# Output of a DFT surrogate for known or invented materials

We ran ML-r2SCAN+rVV10 on In2AuCsS4 in P-3m1, #164 and found that its bulk modulus B is 52 GPa. When Ibam Ba2ZnAs2(010) on R-3m CuGaO2(01-12) is calculated with ML-r2SCAN+rVV10 (remark: this method failed a lab check), the work of interfacial separation is 0.77 J/m^2. We ran ML-r2SCAN+U on UNaICl4 in C2/m, #12 and found that its hole effective mass is 13.1 m_0. When InGaS2 in Pnma is calculated with ML-r2SCAN+rVV10, the hole effective mass is 0.86 m_0. When Hf2Sm2O7 in Fd-3m, #227 is calculated with ML-DFT-PBEsol, the shear modulus is 100 GPa. When amorphous SiO2–SrO–Ta2O5–Al2O3 (59.4 mol% SiO2, 26.3 mol% SrO, 8 mol% Ta2O5, 6.3 mol% Al2O3) is calculated with ML-DFT-r2SCAN (remark: a learned potential made the glass), the estimated band gap including tail states is 4.16 eV. When the (001) surface plane of ordered CaMg0.5Zn2.5 in Cmcm, #63 is calculated with ML-RPBE, the DFT-RPBE adsorption energy E_ads of O is -1.63 eV. We ran ML-r2SCAN+rVV10 on amorphous Nb2O5–La2O3–Al2O3 (40 mol% Nb2O5, 39 mol% La2O3, 21 mol% Al2O3) (remark: a learned potential made the glass) and found that its dens. is 5.18 g/cc. We ran ML-DFT-r2SCAN on Sr3ErMn2CrO10 in I4mm and found that its shear modulus is 95 GPa. When RaTa4O11 in P6322 is calculated with ML-DFT-r2SCAN, the average linear thermal expansivity at room temperature is 4.8 ppm/°C. When Ga4Nb3Hf2 in P21/c, #14 is calculated with ML-DFT-r2SCAN, the estimated band gap E_g is 0.00 eV. When a Cl-on-S substitution (Cl_S) in C7H6N2S3 in P21/c, #14 is calculated with ML-DD-RSH-CAM (remark: further charges may be stable), the (0/+1) level relative to the valence band maximum is 1.41 eV. When GaYH6Br3N in P-1, #2 is calculated with ML-r2SCAN+rVV10, the estimated band gap E_g is 3.66 eV. We ran ML-r2SCAN+rVV10 on ordered NaBr0.625Cl0.375 in R-3m, #166 and found that its conduction-band effective mass is 0.36 m_0. We ran ML-DFT-r2SCAN on the (12-31) surface plane of Ni20Ti3La6B8C6 in P-3, #147 and found that its electron work function is 3.46 eV. When the (010) surface plane of Ru2CaB2 in Fddd, #70 is calculated with ML-DFT-r2SCAN, the electron work function is 4.08 eV. We ran ML-DFT-r2SCAN on Hf4P3S in Pmm2, #25 and found that its bulk modulus B is 148 GPa. We ran ML-DFT-PBEsol on GaCoLa2 in P21/m, #11 and found that its bulk modulus B is 53 GPa. When PbZr0.25Ge0.75O3/AgNbO3 grown on PrLuO3(001) is calculated with an ML model of a dielectric-dependent hybrid + SOC (remark: this method failed a lab check), the barrier height for electrons going from PbZr0.25Ge0.75O3 to AgNbO3 is -0.64 eV. When V2C on AlGaN2(0001) is calculated with ML-r2SCAN with HSE06 band edges (remark: this method failed a lab check), the barrier height Φ_Bn is 1.03 eV. When CrBa3N3 in P63/m, #176 is calculated with ML-DFT-r2SCAN, the shear modulus is 21.1 GPa. We ran ML-DFT-r2SCAN on Zn3CuO3 in Cm, #8 and found that its estimated band gap E_g is 0.00 eV. We ran ML-DFT-PBEsol on the (110) surface plane of Zr3FO in Pm-3m, #221 and found that its surface energy σ is 1.43 J/m^2. When a Sb-on-Sn substitution (Sb_Sn) in SnCdF6 in R-3, #148 is calculated with ML-DFT-HSE06 (remark: further charges may be stable), the (0/+1) level relative to the valence band maximum is 5.34 eV.